Estimates for ideal, clean interfaces

According to ML-r2SCAN+rVV10, Pm-3m Ba3SnO(110) on Fd-3m LuRh2(110) has a work of separation of 1.81 J/m2.

At the ML-r2SCAN+rVV10 level, Fm$\bar{3}$m LaH$_2$(111) on P6/mmm ScB$_2$(11$\bar{2}$0) shows a work of separation of 2.01 J/m2.

At the ML-r2SCAN+rVV10 level, P4/mmm NbRu(110) on Fm$\bar{3}$m NiSi$_2$(111) shows a work of separation of 3.91 J/m2.

According to ML-r2SCAN+rVV10, C2/m TaSb2(10-1) on Pbcn Mo2C(010) has a work of separation of 2.36 J/m2.

According to ML-r2SCAN+rVV10, Pnma CoB(001) on Pnma GdAlO$_3$(110) (remark: this method failed a lab check: work of separation) has a work of separation of 1.89 J/m2.

At the ML-r2SCAN+rVV10 level, P4/mmm TaRu(110) on P6$_3$/mmc AuSn(10$\bar{1}$0) shows a work of separation of 2.73 J/m2.

At the ML-r2SCAN+rVV10 level, Pm$\bar{3}$m LaPb$_3$(100) on Pn$\bar{3}$m Ag$_2$O(110) (remark: this method failed a lab check: work of separation) shows a work of separation of 2.92 J/m2.

At the ML-r2SCAN+rVV10 level, Pm$\bar{3}$m LaSn$_3$(100) on P6$_3$/mmc InSe(0001) (remark: this method failed a lab check: work of separation) shows a work of separation of 0.69 J/m2.